Within ML-r²SCAN+rVV10, MgMn2Zn3Cu3Sb2P4 [P3m1] is found to have a formation energy of -0.26 eV/atom.

Within ML-r²SCAN+rVV10, CrH18C21Se2N6F3 [P-1] is found to have a formation energy of -0.16 eV/atom.

FrK2Cu3As2 [R-3m] was studied in ML-r²SCAN+rVV10, where its formation energy equals -0.40 eV/atom.

Mg2H3F [Pn-3m] was studied in ML-DFT (r2SCAN), where its formation energy equals -1.01 eV/atom.

Within ML-DFT (r2SCAN), In5B2O12 [C2/m] is found to have a formation energy of -1.81 eV/atom.

Within ML-DFT (r2SCAN), Sr3Sc2Ta18Ni3Pd5 [Pmn21] is found to have a formation energy of -0.15 eV/atom.

Y2Ir2Cu [C2/c] was studied in ML-DFT (r2SCAN), where its formation energy equals -0.71 eV/atom.

Within ML-DFT (r2SCAN), Mg3Zn3Ag2B [Pmc21] is found to have a formation energy of -0.03 eV/atom.

Ba6Hf2Ta2Se11 [Pmmm] was studied in ML-r²SCAN+rVV10, where its formation energy equals -1.79 eV/atom.

Within ML-hybrid DFT (HSE06), Ac2B3O6 [I-43m] is found to have a formation energy of -2.75 eV/atom.

Ba4Sr2Y2W3O18 [Fmm2] was studied in ML-DFT (r2SCAN), where its formation energy equals -3.13 eV/atom.

Ca3Y5GeSbS7 [P1] was studied in ML-r²SCANh, where its formation energy equals -2.16 eV/atom.

Within ML-r²SCAN+rVV10, CoCu6TeAs3P2 [P-6m2] is found to have a formation energy of 0.00 eV/atom.

CsAlTe2 [I-42d] was studied in ML-r²SCAN+rVV10, where its formation energy equals -0.96 eV/atom.

Within ML-DFT (r2SCAN), Hf2Rh6P [Fm-3m] is found to have a formation energy of -0.98 eV/atom.

Within ML-DFT (r2SCAN), Au2Y5 [Pm] is found to have a formation energy of -0.59 eV/atom.